Mg4FeB7 [P6/mmm]; ML-r²SCAN; bulk elastic modulus 144 GPa
P63/mmc MoS2(0001)/Cmc21 Rb2S3(100) junction; ML-r2SCAN+rVV10 (remark: this method failed a lab check); work of separation 0.3 J m-2
Ru15ZnAl4 [No. 123]; ML-r²SCAN; free-carrier plasma frequency 4.3 eV
MgMn5Ga6Rh6 [No. 107]; ML-r²SCAN; predicted band gap 0.0 eV
Pnma Ca3SiO(001)/F-43m GaN(110) junction; ML-r2SCAN+rVV10 (remark: this method failed a lab check); work of separation 1.5 J m-2
PbZr0.25Ti0.75O3/NaNbO3 heterojunction grown on KTaO3(001); an ML model of a dielectric-dependent hybrid with spin–orbit coupling (remark: this method failed a lab check); conduction band discontinuity ΔE_c (positive if higher in NaNbO3) -0.2 eV
ZnInAsTe [No. 31]; ML-r2SCAN+rVV10 (remark: without LO-TO splitting); highest-frequency Γ mode without LO–TO splitting 224 cm^-1
Pb7Ga16CrTe16Se16 [No. 5]; ML-HSEsol; E_f -0.5 eV/atom